# Properties predicted by machine learning for materials that may not exist (not first-principles results)

ScCuO3 [Pnma] by ML-r2SCAN+U+rVV10 => compression modulus 169 GPa
La2Ca9Sb6O3 [Pmm2, No. 25] by ML-r2SCAN+U => compression modulus 50 GPa
Pa3Ge [Pm-3m, No. 221] by ML-r2SCAN => compression modulus 112 GPa
Hf3Pb2N2 [R-3m] by ML-r2SCAN => compression modulus 77 GPa
Mn3Si2S2 [R-3m] by ML-r2SCAN => compression modulus 76 GPa
CaGe3 [Pm-3m, No. 221] by ML-r2SCAN => compression modulus 61 GPa
Zn4CdW3S17 [C2/c] by ML-r2SCAN+rVV10 => compression modulus 26 GPa
BiPtHf6 [Pm-3, No. 200] by ML-r2SCAN => compression modulus 127 GPa
Ru3NiYLa3F23 [Cc, No. 9] by ML-r2SCAN+rVV10 => compression modulus 54 GPa
InZn2BiAg2Te2O12 [I41/acd, No. 142] by ML-r2SCAN => compression modulus 125 GPa
Al2WTi [I4/mmm, No. 139] by ML-r2SCAN => compression modulus 160 GPa
Zn2BiRbS4 [R3m, No. 160] by ML-r2SCAN+rVV10 => compression modulus 50 GPa